# Predictions of a model fitted to DFT for real and hypothetical materials (not simulated directly)

| Compound | Method | Remark | Result |
|---|---|---|---|
| SrSnO3/SrZrO3 on BiYO3(001) | an ML model of a dielectric-dependent hybrid with spin–orbit coupling | this method failed a lab check | Ev(SrSnO3) - Ev(SrZrO3) -0.05 eV |
| β-AlGaO3–β-(Al0.75In0.25)2O3 heterointerface on β-Ga2O3(010) | an ML model of a dielectric-dependent hybrid with spin–orbit coupling | this method failed a lab check | Ev(β-AlGaO3) - Ev(β-Al1.5In0.5O3) 0.24 eV |
| β-AlIn0.25Ga0.75O3/β-Al0.5In0.25Ga1.25O3 on β-In0.25Ga1.75O3(−201) | an ML model of a dielectric-dependent hybrid with spin–orbit coupling | this method failed a lab check | Ev(β-AlIn0.25Ga0.75O3) - Ev(β-Al0.5In0.25Ga1.25O3) -0.20 eV |
| BaTiO3–Ba0.5Pb0.5Sn0.25Ti0.75O3 heterointerface on LaAl0.75Lu0.25O3(001) | an ML model of a dielectric-dependent hybrid with spin–orbit coupling | this method failed a lab check | Ev(BaTiO3) - Ev(Ba0.5Pb0.5Sn0.25Ti0.75O3) -0.52 eV |
| NaSbO3–SrHf0.25Ti0.75O3 heterointerface on BaTiO3(001) | an ML model of a dielectric-dependent hybrid with spin–orbit coupling | this method failed a lab check | Ev(NaSbO3) - Ev(SrHf0.25Ti0.75O3) -0.64 eV |
| β-Al0.75In0.5Ga0.75O3–β-(Al0.75Ga0.25)2O3 heterointerface on β-Al0.5In0.5GaO3(010) | an ML model of a dielectric-dependent hybrid with spin–orbit coupling | this method failed a lab check | Ev(β-Al0.75In0.5Ga0.75O3) - Ev(β-Al1.5Ga0.5O3) 0.16 eV |
| β-(Al0.75Ga0.25)2O3–β-Ga2O3 heterointerface on β-Al0.5Ga1.5O3(001) | an ML model of a dielectric-dependent hybrid with spin–orbit coupling | this method failed a lab check | Ev(β-Al1.5Ga0.5O3) - Ev(β-Ga2O3) -0.27 eV |
| PbSnO3/Ba0.5Ca0.5Zr0.25Hf0.75O3 on Ba0.5Pb0.5Zr0.5Sn0.5O3(001) | an ML model of a dielectric-dependent hybrid with spin–orbit coupling | this method failed a lab check | Ev(PbSnO3) - Ev(Ba0.5Ca0.5Zr0.25Hf0.75O3) 0.85 eV |
| BaZrO3–LaAl0.25Sc0.75O3 heterointerface on LaGaO3(001) | an ML model of a dielectric-dependent hybrid with spin–orbit coupling | this method failed a lab check | Ev(BaZrO3) - Ev(LaAl0.25Sc0.75O3) -0.41 eV |
| SrHf0.25Ge0.75O3/AgNb0.75Sb0.25O3 on AgNb0.75Sb0.25O3(001) | an ML model of a dielectric-dependent hybrid with spin–orbit coupling | this method failed a lab check | Ev(SrHf0.25Ge0.75O3) - Ev(AgNb0.75Sb0.25O3) -0.53 eV |
| β-Al1.25In0.5Ga0.25O3–β-Al0.25In0.5Ga1.25O3 heterointerface on β-Ga2O3(001) | an ML model of a dielectric-dependent hybrid with spin–orbit coupling | this method failed a lab check | Ev(β-Al1.25In0.5Ga0.25O3) - Ev(β-Al0.25In0.5Ga1.25O3) -0.32 eV |
| β-Al1.25In0.5Ga0.25O3–β-(Al0.75In0.25)2O3 heterointerface on β-Al1.25In0.25Ga0.5O3(010) | an ML model of a dielectric-dependent hybrid with spin–orbit coupling | this method failed a lab check | Ev(β-Al1.25In0.5Ga0.25O3) - Ev(β-Al1.5In0.5O3) 0.11 eV |
| β-AlGaO3–β-AlIn0.25Ga0.75O3 heterointerface on β-Ga2O3(010) | an ML model of a dielectric-dependent hybrid with spin–orbit coupling | this method failed a lab check | Ev(β-AlGaO3) - Ev(β-AlIn0.25Ga0.75O3) 0.08 eV |
| KTaO3–SrHfO3 heterointerface on LaInO3(001) | an ML model of a dielectric-dependent hybrid with spin–orbit coupling | this method failed a lab check | Ev(KTaO3) - Ev(SrHfO3) 0.47 eV |
| Ca0.5Pb0.5SnO3/CaHfO3 on PrScO3(001) | an ML model of a dielectric-dependent hybrid with spin–orbit coupling | this method failed a lab check | Ev(Ca0.5Pb0.5SnO3) - Ev(CaHfO3) 1.09 eV |
| CaZrO3/BaSnO3 on SrSnO3(001) | an ML model of a dielectric-dependent hybrid with spin–orbit coupling | this method failed a lab check | Ev(CaZrO3) - Ev(BaSnO3) 0.19 eV |
| YScO3–BaHf0.75Sn0.25O3 heterointerface on LaGa0.5Y0.5O3(001) | an ML model of a dielectric-dependent hybrid with spin–orbit coupling | this method failed a lab check | Ev(YScO3) - Ev(BaHf0.75Sn0.25O3) 0.55 eV |
| β-(Al0.375Ga0.625)2O3–β-Al0.25In0.25Ga1.5O3 heterointerface on β-AlGaO3(010) | an ML model of a dielectric-dependent hybrid with spin–orbit coupling | this method failed a lab check | Ev(β-Al0.75Ga1.25O3) - Ev(β-Al0.25In0.25Ga1.5O3) -0.04 eV |
| β-Al0.5In0.25Ga1.25O3–β-Al0.75In0.25GaO3 heterointerface on β-Al1.5Ga0.5O3(−201) | an ML model of a dielectric-dependent hybrid with spin–orbit coupling | this method failed a lab check | Ev(β-Al0.5In0.25Ga1.25O3) - Ev(β-Al0.75In0.25GaO3) 0.11 eV |
| CaGeO3–SrSnO3 heterointerface on CaHfO3(001) | an ML model of a dielectric-dependent hybrid with spin–orbit coupling | this method failed a lab check | Ev(CaGeO3) - Ev(SrSnO3) 0.62 eV |
| Sr0.5Pb0.5HfO3–BaSn0.5Ge0.5O3 heterointerface on Y0.5Bi0.5Sc0.5Lu0.5O3(001) | an ML model of a dielectric-dependent hybrid with spin–orbit coupling | this method failed a lab check | Ev(Sr0.5Pb0.5HfO3) - Ev(BaSn0.5Ge0.5O3) 1.00 eV |
| AgNbO3–KTaO3 heterointerface on LaScO3(001) | an ML model of a dielectric-dependent hybrid with spin–orbit coupling | this method failed a lab check | Ev(AgNbO3) - Ev(KTaO3) 0.74 eV |
| β-Al0.75Ga1.25O3/β-Al1.5In0.5O3 on β-Ga2O3(−201) | an ML model of a dielectric-dependent hybrid with spin–orbit coupling | this method failed a lab check | Ev(β-Al0.75Ga1.25O3) - Ev(β-Al1.5In0.5O3) -0.06 eV |
| β-Ga2O3–β-Al0.75In0.5Ga0.75O3 heterointerface on β-Al0.25In0.25Ga1.5O3(−201) | an ML model of a dielectric-dependent hybrid with spin–orbit coupling | this method failed a lab check | Ev(β-Ga2O3) - Ev(β-Al0.75In0.5Ga0.75O3) -0.23 eV |
| Na0.5Ag0.5SbO3–SrTiO3 heterointerface on SrHf0.5Ti0.5O3(001) | an ML model of a dielectric-dependent hybrid with spin–orbit coupling | this method failed a lab check | Ev(Na0.5Ag0.5SbO3) - Ev(SrTiO3) 0.20 eV |
| β-Al0.5In0.5GaO3–β-AlGaO3 heterointerface on β-AlIn0.25Ga0.75O3(−201) | an ML model of a dielectric-dependent hybrid with spin–orbit coupling | this method failed a lab check | Ev(β-Al0.5In0.5GaO3) - Ev(β-AlGaO3) 0.62 eV |
| PbTiO3–La0.5Bi0.5GaO3 heterointerface on K0.5Ag0.5Ta0.25Sb0.75O3(001) | an ML model of a dielectric-dependent hybrid with spin–orbit coupling | this method failed a lab check | Ev(PbTiO3) - Ev(La0.5Bi0.5GaO3) 0.45 eV |
| NaTaO3/CaSnO3 on LaScO3(001) | an ML model of a dielectric-dependent hybrid with spin–orbit coupling | this method failed a lab check | Ev(NaTaO3) - Ev(CaSnO3) 0.63 eV |
| PbTiO3–Ba0.5Pb0.5TiO3 heterointerface on LSAT(001) | an ML model of a dielectric-dependent hybrid with spin–orbit coupling | this method failed a lab check | Ev(PbTiO3) - Ev(Ba0.5Pb0.5TiO3) 0.12 eV |
| NaSbO3–LaSc0.75Lu0.25O3 heterointerface on GdScO3(001) | an ML model of a dielectric-dependent hybrid with spin–orbit coupling | this method failed a lab check | Ev(NaSbO3) - Ev(LaSc0.75Lu0.25O3) -1.00 eV |
| β-Al0.5In0.5GaO3/β-AlIn0.25Ga0.75O3 on β-AlGaO3(010) | an ML model of a dielectric-dependent hybrid with spin–orbit coupling | this method failed a lab check | Ev(β-Al0.5In0.5GaO3) - Ev(β-AlIn0.25Ga0.75O3) 0.35 eV |
| β-Al0.5In0.5GaO3–β-(Al0.75In0.25)2O3 heterointerface on β-Al0.25In0.5Ga1.25O3(010) | an ML model of a dielectric-dependent hybrid with spin–orbit coupling | this method failed a lab check | Ev(β-Al0.5In0.5GaO3) - Ev(β-Al1.5In0.5O3) 0.41 eV |